These calculated values have been blurred a little, so none is exact.

We consider v_Au-mediated Ru_Au diffusion in gold (Fm-3m, fcc), for which the approximate r2SCAN monovacancy formation energy is 0.55 eV.
Checked the approximate r2SCAN monovacancy formation energy for Ga migration by the vacancy mechanism in Cu (Fm-3m, fcc, on Cu's site, paired with a vacancy of Cu) and got about 1.12 eV.
Here the monovacancy formation energy for v_Ru-mediated Cu_Ru diffusion in ruthenium (P6₃/mmc, hcp) is given by approximate r2SCAN as about 3.3 eV.
Approximate r2SCAN monovacancy formation energy for v_Nb-mediated Co_Nb diffusion in niobium (Im-3m, bcc): 2.5 eV.
As for v_Cu-mediated W_Cu diffusion in copper (Fm-3m, fcc), the monovacancy formation energy with approximate r2SCAN comes out at 1.1 eV.
For the monovacancy formation energy of Au migration by the vacancy mechanism in Ag (Fm-3m, fcc, on Ag's site, paired with a vacancy of Ag), approximate r2SCAN yields about 1.38 eV.
Entry for v_Cu-mediated Si_Cu diffusion in copper (Fm-3m, fcc): approximate r2SCAN monovacancy formation energy = about 1.1 eV.
Turning to Au migration by the vacancy mechanism in Ag (Fm-3m, fcc, on Ag's site, paired with a vacancy of Ag), the approximate r2SCAN monovacancy formation energy amounts to about 0.6 eV.
Approximate r2SCAN predicts the monovacancy formation energy for v_Ni-mediated Ta_Ni diffusion in nickel (Fm-3m, fcc) to be 1.3 eV.
The approximate r2SCAN result for the monovacancy formation energy of v_Pt-mediated Sn_Pt diffusion in platinum (Fm-3m, fcc) is 0.43 eV.
[approximate r2SCAN] The monovacancy formation energy for v_Rh-mediated Sn_Rh diffusion in rhodium metal (Fm-3m, fcc) is 1.85 eV.
We consider v_Cu-mediated Ni_Cu diffusion in copper (Fm-3m, fcc), for which the approximate r2SCAN monovacancy formation energy is 1.01 eV.
The short answer is that the approximate r2SCAN monovacancy formation energy for v_Al-mediated Nb_Al diffusion in aluminum (Fm-3m, fcc) is about 0.39 eV.
The monovacancy formation energy obtained with approximate r2SCAN for v_Ru-mediated Ti_Ru diffusion in ruthenium (P6₃/mmc, hcp) is about 2.99 eV.
The monovacancy formation energy that approximate r2SCAN assigns to v_Pt-mediated Mg_Pt diffusion in platinum (Fm-3m, fcc) is about 0.4 eV.
The entry for vacancy-mediated vanadium diffusion on the Cu sublattice in copper (Fm-3m, fcc) records the approximate r2SCAN monovacancy formation energy as 1.15 eV.
